Estimates for ideal, clean interfaces

estimated r²SCAN+rVV10 predicts that 1T'-MoTe₂(001)/monoclinic Ni₃Sn₄(001) has an interfacial work of separation of 0.77 J/m2.
estimated r²SCAN+rVV10 gives Fm-3m Al(111) on Fd-3m NdMg2(111) an interfacial work of separation of 2.05 J/m2.
estimated r²SCAN+rVV10 gives tantalum nitride (112̄0) (P6̄m2)/orthorhombic hafnium disilicide (010) an interfacial work of separation of 3.62 J/m2.
estimated r²SCAN+rVV10 gives hexagonal niobium nitride (101̄1)/hexagonal molybdenum mononitride (101̄1) an interfacial work of separation of 5.54 J/m2.